# A fitted model's guesses for possibly hypothetical materials (not first-principles results)

At the ML-r²SCAN level, a neutral missing carbon atom in Al4SiC4 (Pnma) (μ_C at the C-rich limit) shows a formation energy of 2.87 eV.
According to ML-r²SCAN, a neutral missing selenium atom in YZn3Co7Se12 (I-42m) (μ_Se at the Se-rich limit) has a formation energy of 3.26 eV.
At the ML-r²SCAN level, a neutral missing yttrium atom in CaFe2O4-type SrY2O4 (μ_Y at the Y-rich limit) shows a formation energy of 13.36 eV.
At the ML-r²SCAN level, a neutral missing nitrogen atom in Li4ZnZr3N6 (R-3m) (μ_N at the N-rich limit) shows a formation energy of 3.57 eV.
According to ML-r2SCAN+rVV10, a neutral missing gallium atom in BaCaGa4Se8 (Pn-3m) (μ_Ga at the Ga-rich limit) has a formation energy of 3.64 eV.
According to ML-r²SCAN, a neutral missing sulfur atom in Lu2SnS4 (Pnma) (μ_S at the S-rich limit) has a formation energy of 3.70 eV.
According to ML-r²SCAN, a neutral B vacancy in Sr5B6Ru3O26 (P-43m) (B-rich) has a formation energy of 7.80 eV.
According to ML-r²SCAN, a neutral missing oxygen atom in Nd(OH)2Br (P21/m) (μ_O at the O-rich limit) has a formation energy of 4.10 eV.
According to ML-r²SCAN, a neutral missing nickel atom in MoNiPt (P21/m) (μ_Ni at the Ni-rich limit) has a formation energy of 1.71 eV.
According to ML-r2SCAN+rVV10, a neutral missing zinc atom in MgZn7Se8 (F-43m) (μ_Zn at the Zn-rich limit) has a formation energy of 3.89 eV.
At the ML-r2SCAN+rVV10 level, a neutral missing barium atom in BaPt2Zn2 (Fddd) (μ_Ba at the Ba-rich limit) shows a formation energy of 3.63 eV.
According to ML-r²SCAN, a neutral missing magnesium atom in Mg2RhPdIr2 (Ama2) (μ_Mg at the Mg-rich limit) has a formation energy of 2.89 eV.
At the ML-r²SCAN level, a neutral missing niobium atom in Y4NbSiP3Se (R-3m) (μ_Nb at the Nb-rich limit) shows a formation energy of 2.48 eV.
According to ML-r2SCAN+rVV10, a neutral Y vacancy in Y6MgSi2S14 (P3) (Y-rich) has a formation energy of 8.69 eV.
At the ML-r²SCAN level, a neutral missing yttrium atom in YSb (Fm-3m) (μ_Y at the Y-rich limit) shows a formation energy of 5.32 eV.
At the ML-r²SCAN level, a neutral missing copper atom in Sr2Cu2Mg (C2/c) (μ_Cu at the Cu-rich limit) shows a formation energy of 0.39 eV.
At the ML-r²SCAN level, a neutral missing carbon atom in Ge4CO6 (F-43m) (μ_C at the C-rich limit) shows a formation energy of 3.12 eV.
According to ML-r²SCAN, a neutral Pd vacancy in Pd3Al (I4/mcm) (Pd-rich) has a formation energy of 1.54 eV.
According to ML-r²SCAN, a neutral missing oxygen atom in NaIn(SeO4)2 (C2/m) (μ_O at the O-rich limit) has a formation energy of 1.23 eV.
According to ML-r²SCAN, a neutral missing oxygen atom in KNa11BiNb3O16 (C2) (μ_O at the O-rich limit) has a formation energy of 2.24 eV.
According to ML-r²SCAN, a neutral Ba vacancy in BaSnSi3O9 (P-6c2) (Ba-rich) has a formation energy of 11.80 eV.
According to ML-r²SCAN, a neutral missing zinc atom in ZnSnSiO5 (Cmme) (μ_Zn at the Zn-rich limit) has a formation energy of 6.50 eV.
According to ML-HSE06, a neutral missing oxygen atom in C16H21NO2 (P21) (μ_O at the O-rich limit) has a formation energy of 3.09 eV.
According to ML-r²SCAN, a neutral Nb vacancy in NbWO (P4/nmm) (Nb-rich) has a formation energy of 2.30 eV.